Approximate values from a learned model for possibly hypothetical materials (not calculations):

| Formula | Space group | Method | Predicted electronic band gap [eV] |
|---|---|---|---|
| Hf5In3N3 | R3m | ML-HSE06 | 0.00 |
| LiNb6HO16 | P312 | ML-HSE06 | 4.01 |
| Y$_3$LaTe$_2$S$_3$O | P-4, No. 81 | ML-HSE06 | 1.76 |
| AlInGaN3 | Cmc21 | ML-DD-r2SCANH with spin-orbit coupling | 3.23 |
| Pb15PdO17 | Pmm2 | ML-DD-RSH-CAM with spin-orbit coupling | 2.30 |
| ScSi20As3S45 | P63/mmc | ML-HSE06 | 2.42 |
| RhPbS$_2$ | P6$_3$/mmc, No. 194 | ML-HSE06 | 0.00 |
| Ra$_2$PoO$_4$ | I4/mmm, No. 139 | ML-HSE06 | 0.99 |
| Pt$_3$SrGeSb | C2/m, No. 12 | ML-HSE06 | 0.00 |
| AlCuSrBaO$_3$Te | P4/nmm, No. 129 | ML-HSE06+D3 | 2.06 |
| Ca8Cu8Ni7HgF48 | P212121 | ML-HSE06 | 4.47 |
| CdBeSe2 | Pna21 | ML-evGW0 | 3.43 |